Learned estimates of DFT results (not simulated directly):

crystal; symmetry; method; directionally averaged lattice thermal conductivity κl at room temperature for a monoisotopic composition (Peierls–Boltzmann equation, r2SCAN) [W/(m K)]
Ba2SbI; R-3m, #166; ML-r2SCAN+D4; 1.54
Ca2SeTe; Pmc21, #26; ML-r2SCAN+rVV10; 2.45